Properties predicted by machine learning (not first-principles results)

1. hexagonal Pu3Ti2B6 (P63/mmc), (0001) surface plane: ML-DFT (r2SCAN) E_vac − EF 2.92 eV
2. monoclinic ordered In2Te0.5Se2.5 (P21/m): ML-hybrid DFT (HSE06) estimated electronic band gap 0.55 eV
3. monoclinic Hf5O3 (C2/c): ML-DFT (r2SCAN) formation enthalpy -2.13 eV per atom
4. rhombohedral Ag3InO3 (R-3c), vacant In site: ML-r2SCAN with HSE06 band edges (remark: further charges may be stable) trap level Et − Ev (0/−) 0.76 eV
5. orthorhombic LiCa3Ge5Ta3O21 (Cmc21), (101) surface plane: ML-DFT (r2SCAN) E_surf 1.18 J m-2
6. rhombohedral RbLaSe2(11-20)/cubic AlP(100) junction: ML-r2SCAN+rVV10 (remark: this method failed a lab check) W_sep 0.92 J m-2
7. orthorhombic Li4Mg2GaAl (Cmm2): ML-DFT (r2SCAN) plasma frequency ωp 5.89 eV
8. Ni6Ge2P (P-62m): ML-DFT (r2SCAN) formation enthalpy -0.35 eV per atom
9. β-Al1.5Ga0.5O3/β-Al0.5In0.25Ga1.25O3 interface on a (010) β-Al0.25Ga1.75O3 substrate: an ML model of a dielectric-dependent hybrid + spin-orbit coupling (remark: this method failed a lab check) Ev(β-Al1.5Ga0.5O3) - Ev(β-Al0.5In0.25Ga1.25O3) -0.24 eV
10. hexagonal CaPd5 (P6/mmm), (10-13) surface plane: ML-DFT-PBEsol E_vac − EF 4.42 eV
11. orthorhombic ScAlGa (Cmcm): ML-DFT (r2SCAN) rigidity modulus 62 GPa
12. Ga0.4Si0.31Zn0.29Ox glass: ML-r2SCAN+rVV10 (remark: a learned potential made the glass) Young's modulus E 84 GPa
13. V2C/β-Ga2O3(100) Schottky contact: ML-DFT (r2SCAN) specific interface energy γi 0.39 J m-2
14. K3TcN3 (P21/c): ML-DFT (r2SCAN) low-frequency dielectric constant 9.3
15. cubic CsSbCl3 (Pm-3m): ML-r2SCAN+rVV10 bulk modulus 28.8 GPa
16. aluminum lutetium oxynitride glass (Al0.85Lu0.15O1.39N0.073): ML-DFT (r2SCAN) (remark: a learned potential made the glass) static dielectric constant 9.6
17. orthorhombic AuCrSnS3 (Cmcm): ML-DFT (r2SCAN) hole eff. mass 0.76 m₀
18. TiTa2CN2 (R-3m), (0001) surface: ML-DFT (r2SCAN) E_vac − EF 5.05 eV
19. Ba0.5Ca0.5TiO3/La0.5Bi0.5Al0.25In0.75O3 on KTaO3(001): an ML model of a dielectric-dependent hybrid + spin-orbit coupling (remark: this method failed a lab check) Ec(La0.5Bi0.5Al0.25In0.75O3) - Ec(Ba0.5Ca0.5TiO3) 1.28 eV
20. monoclinic RbTl3Sn3Se10S2 (P21): ML-r2SCAN+rVV10 electron effective mass m* 0.65 m₀
21. TaTiAl12Mo2 (P4/mmm), (101) surface: ML-r2SCAN+rVV10 E_vac − EF 4.41 eV
22. film of Hf(0001) on Li-ended LiAlO2(101): ML-r2SCAN+rVV10 (remark: this method failed a lab check) W_sep 1.40 J m-2
23. cubic NiSi3 (Pm-3m), paired Ni-on-Si and Si-on-Ni antisites, charge: 0: ML-DFT (r2SCAN) formation energy of a close antisite pair 1.48 eV
24. monoclinic Hf3Co2Pd2As4 (Pm): ML-DFT (r2SCAN) formation enthalpy -0.74 eV per atom